Estimated by a model fitted to DFT

surrogate r2SCAN+rVV10 run on hexagonal MgB2(10-10)/orthorhombic CaTi2O4(010) finished: work of separation = 3.51 J/m²